Ba₂GeS₄ in No. 40 / ML-r2SCAN+rVV10 and r2SCAN / Fröhlich coupling constant α for electrons 2.35